Surrogate-model predictions

When the cubic BaSe (100)/orthorhombic AlGaN₂ (010) [wurtzite (10-10)] interface is calculated with estimated r²SCAN+rVV10, the work of separation (WoS) is 0.74 J m⁻².
We ran estimated r²SCAN+rVV10 on Pnma MoGe2(100) on Fm-3m ScAs(100) and found that its work of separation (WoS) is 1.28 J m⁻².
When the tetragonal TaAs (001)/cubic Rb₂TeCl₆ (100) interface is calculated with estimated r²SCAN+rVV10 (remark: this method failed a lab check: work of separation), the work of separation (WoS) is 0.5 J m⁻².
When the trigonal Sc₂C (0001)/TaN (101̄0) (P6̄2m) interface is calculated with estimated r²SCAN+rVV10, the work of separation (WoS) is 3.76 J m⁻².
We ran estimated r²SCAN+rVV10 on the D03 Fe₃Si (100)/tetragonal SrS₂ (001) interface (remark: this method failed a lab check: work of separation) and found that its work of separation (WoS) is 2.72 J m⁻².
We ran estimated r²SCAN+rVV10 on Ba (110) in contact with V-terminated A15-structured V₃Si (001) (remark: this method has passed no lab check, and failed one on pairs that react) and found that its interfacial cleavage energy is 1.81 J m⁻².
We ran estimated r²SCAN+rVV10 on Rh (001) in contact with ζ-Fe2N-structured W₂C (101) (remark: this method has passed no lab check, and failed one on pairs that react) and found that its interfacial cleavage energy is 5.13 J m⁻².
We ran estimated r²SCAN+rVV10 on the hexagonal Ti₂AlC (0001)/cubic ScAs (100) interface and found that its work of separation (WoS) is 3.17 J m⁻².
We ran estimated r²SCAN+rVV10 on W(110) on C(0001) (graphite structure) (remark: this method failed its lab check) and found that its interfacial cleavage energy is 0.67 J m⁻².
We ran estimated r²SCAN+rVV10 on the orthorhombic PtGe₂ (110)/bcc Na (110) interface and found that its work of separation (WoS) is 1.16 J m⁻².
We ran estimated r²SCAN+rVV10 on the tetragonal YSi₂ (001)/tetragonal Sn (110) interface and found that its work of separation (WoS) is 1.55 J m⁻².
When the orthorhombic Cu₂SnTe₃ (101)/A15 Nb₃Au (100) interface is calculated with estimated r²SCAN+rVV10, the work of separation (WoS) is 2.81 J m⁻².
We ran estimated r²SCAN+rVV10 on Pm-3m ThRh3(111) on Im-3m Li(111) and found that its work of separation (WoS) is 2.2 J m⁻².
When Pm-3m NdCd(111) on P63mc GaN(0001)B is calculated with estimated r²SCAN+rVV10 (remark: this method failed a lab check: work of separation), the work of separation (WoS) is 3.35 J m⁻².
We ran estimated r²SCAN+rVV10 on the C15 ZrW₂ (110)/rhombohedral Ti₅Al₂C₃ (0001) interface and found that its work of separation (WoS) is 4.45 J m⁻².
We ran estimated r²SCAN+rVV10 on the monoclinic As₂S₃ (010)/antifluorite K₂Te (110) interface and found that its work of separation (WoS) is 0.35 J m⁻².